However they are worded, all statements below give machine-learned estimates of the named method's results, not calculations or measurements. Some random noise has been added.

Within the ML-estimated HSE06 approximation, the association energy for neutral pair from neutral constituents (isolated defects minus complex) for a complex of a Te dopant on a Sb site and a C dopant on a Sb site in zinc-blende GaSb (F-43m) takes the value 0.83 eV.
The entry for the Sc_Sn–Cl_i center in rutile SnO2 records the ML-estimated HSE06 complex binding energy (neutral defects, energy cost of separating the pair) as about 1.66 eV.
For reference, the ML-estimated HSE06 binding energy of the complex (positive = bound) for neutral pair from neutral constituents for the vacancy–Ta complex (Va_{Ga}–Ta_{i}) in zincblende gallium monophosphide (No. 216) is 5.15 eV.
The short answer is that the ML-estimated HSE06 pair binding energy for the Cl-on-S substitution in the first coordination shell of H at a site normally held by S in ML WS2 (remark: all defects neutral) is 1.8 eV.
Next is Y on Ga's site next to interstitial W in wurtzite GaN (P63mc), where ML-estimated HSE06 puts the E_b (neutral defects, positive means attraction) at 0.8 eV.
Modelling Y on the Be site paired with S on the O site in bromellite (beryllium oxide) with ML-estimated HSE06, one finds that the association energy for neutral defects (> 0 is attractive) is -0.81 eV.
The value we adopt for the ML-estimated HSE06 complex binding energy for neutral defects (isolated defects minus complex) of Ni on W's site next to interstitial O in 2H-WS2 (P63/mmc) is about 1.01 eV.
We report the ML-estimated HSE06 binding energy (positive means attraction) for neutral defects for the (Mo<sub>Al</sub>–Zr<sub>i</sub>) defect complex in aluminum nitride as 1.0 eV.
According to ML-estimated HSE06, the Eb (neutral defects, positive = bound) for the Au–Cl complex (Au_Sc–Cl_O) in C-type scandium oxide equals 4.79 eV.
The ML-estimated HSE06 E_bind (neutral defects, energy cost of separating the pair) for the S_N-Au_i associate in hexagonal BN is 4.09 eV.
Density functional theory with ML-estimated HSE06 puts the binding energy (positive if they attract) (between neutral defects) for a vacant Sc site paired with a S-on-O substitution (Va(Sc)–S(O)) in cubic Sc₂O₃ (#206) at 3.05 eV.
Going by ML-estimated HSE06, the neutral-state binding energy for the first-neighbour pair formed by In substituting for Te and a single Al atom replacing Te in ML MoTe2 should be about 0.7 eV.
The ML-estimated HSE06 data give the pairing energy for neutral defects (positive if bound) for Cl on O's site next to interstitial Hf in HfSiO4 (I41/amd) as -0.83 eV.
System: one O atom adsorbed on the sheet and the Ni adatom in adjacent positions in the ML MoSe2 lattice; functional: ML-estimated HSE06; complex binding energy (sum of the two neutral formation energies minus that of the neutral pair): 1.20 eV.
For the nearest-neighbour configuration of Se substituting for Mo and an extra H atom on the monolayer in ML MoTe2, we find the ML-estimated HSE06 neutral-pair binding energy to be 0.66 eV.
In the ML-estimated HSE06 description of an adsorbed Au atom immediately neighbouring the Sb_Mo substitutional defect in ML MoTe2, the defect-pair binding energy (all species neutral, positive for attraction) is about 1.5 eV.
In ML-estimated HSE06, the binding energy (positive if they attract) (between neutral defects) associated with C on Zr's site next to interstitial Ru in monoclinic ZrO2 (P21/c) is 3.1 eV.
The ML-estimated HSE06 number for the pairing energy (isolated neutral defects minus neutral pair, positive if bound) of a single Se atom replacing S adjacent to Y substituting for W in ML WS2 is about 0.3 eV.
